Estimated by a model fitted to DFT

Within surrogate r²SCAN, Co migration by the vacancy mechanism in SiC (P63mc) (4H, on C's site, paired with a vacancy of C, charge +2) is found to have a migration barrier of 5.01 eV.